These calculated values have been blurred a little, so none is exact

With approximate r2SCAN, we obtain for Mn(i) migration in diindium trioxide (Ia-3) (bixbyite, 2+ charge state, unpaired electrons: 5) a migration barrier (in all three dimensions) of 0.79 eV. With approximate HSE06, we obtain for V(Si)-N(C) in 4H-carborundum (remark: N_C–v_Si can rearrange into a lower defect) a transition level above valence band (+1/0) of 0.08 eV. Calculations on Sc(Hf)-Al(Zr) in ordered Hf0.5Zr0.5O2 (Pc) (chemically ordered alloy) with approximate HSE06 (remark: Al_Zr–Sc_Hf can rearrange into a lower defect) yield a binding energy (positive if they attract) (Al_Zr(-1) + Sc_Hf(-1) → Al_Zr–Sc_Hf(-2)) of -0.08 eV. With approximate HSE06, we obtain for C on O's site next to Ge on Si's site in α-quartz SiO2 (P3221) (remark: C_O–Ge_Si can rearrange into a lower defect) a binding energy (positive if they attract) (Fermi level at the conduction band's bottom) of -0.07 eV. Calculations on V(Al)-Zn(Al) in aluminium nitride with approximate HSE06 (remark: Zn_Al–v_Al(-4) may not be converged; Zn_Al–v_Al can rearrange into a lower defect) yield a transition level above valence band (-3/-4) of 4.02 eV. With approximate HSE06, we obtain for Mg(Ga)-Mg(Ga) in gallium mononitride a binding energy (positive if they attract) (between neutral defects) of 0 eV. Calculations on O(i)-Te(Si) in elemental silicon with approximate HSE06 yield a binding energy (positive if they attract) (between neutral defects) of -0.19 eV. With approximate HSE06, we obtain for H(i)-Ga(Al) in α-aluminum(III) oxide (remark: Ga_Al–H_i(-3) has rearranged away from the named sites; some electrons of Ga_Al–H_i(-3) may be the host's own; some electrons of Ga_Al(-2) may be the host's own) a binding energy (positive if they attract) (Ga_Al(-2) + H_i(-1) → Ga_Al–H_i(-3)) of -0.35 eV. With approximate HSE06, we obtain for Mg on Hf's site next to a vacancy of O in monoclinic HfO2 (P21/c) a binding energy (positive if they attract) (Mg_Hf(-2) + v_O(0) → Mg_Hf–v_O(-2)) of 0.1 eV. Calculations on P(Si)-P(Si) in β-trisilicon tetranitride with approximate HSE06 yield a binding energy (positive if they attract) (P_Si(-1) + P_Si(+1) → P_Si–P_Si(0)) of 1.69 eV. With approximate HSE06, we obtain for Mg(Zn)-Al(Ga) in indium gallium zinc oxide (P2/m) (chemically ordered alloy) a binding energy (positive if they attract) (Al_Ga(0) + Mg_Zn(0) → Al_Ga–Mg_Zn(0)) of -0.05 eV.